Surrogate-model predictions

PdHg(110) [P4/mmm] grown on CoSi(110) [P2_13] / surrogate r2SCAN+rVV10 / ideal work of separation (W_sep): 2.44 J m⁻²
P42/mnm SnO2(100) on I4/mmm Ba2SnO4(001) / surrogate r2SCAN+rVV10 / ideal work of separation (W_sep): 0.59 J m⁻²
I-42d CaGeN2(001) on Fd-3m La2Sn2O7(100) / surrogate r2SCAN+rVV10 / ideal work of separation (W_sep): 2.45 J m⁻²
AgGaSe2(101) [I-42d] grown on Ba2PbO4(001) [I4/mmm] / surrogate r2SCAN+rVV10 / ideal work of separation (W_sep): 0.85 J m⁻²